Surrogate-model predictions for known or invented materials (not calculations).

With ML-DFT-r2SCAN, we obtain for the (311) surface of Zn2Si3O8 (P4332) a γ$_{surf}$ of 1.34 J/m2.
Calculations on As$_8$At$_2$K$_2$O$_{14}$Zr(11$\bar{2}$0) surface (R3m, #160) with ML-DFT-r2SCAN yield a γ$_{surf}$ of 0.33 J/m2.
With ML-DFT-r2SCAN, we obtain for the (112) surface of DyPd2In2 (I4/mmm) a γ$_{surf}$ of 1.00 J/m2.
With ML-r²SCAN+rVV10, we obtain for C$_8$H$_{16}$O$_6$S$_4$Sn(310) surface (C2/c, #15) a γ$_{surf}$ of 0.18 J/m2.
Calculations on La$_4$P$_3$Se(131) surface (Cmmm, #65) with ML-DFT-r2SCAN yield a γ$_{surf}$ of 0.68 J/m2.
With ML-DFT-r2SCAN, we obtain for AlIn$_2$Zr$_5$(114) surface (I4/mmm, #139) a γ$_{surf}$ of 1.58 J/m2.
Calculations on Hf$_2$N$_3$Ta(001) surface (I4/mmm, #139) with ML-DFT-PBEsol yield a γ$_{surf}$ of 1.46 J/m2.
Calculations on the (011) surface of Hf4CoN2 (Cmcm) with ML-DFT-r2SCAN yield a γ$_{surf}$ of 2.31 J/m2.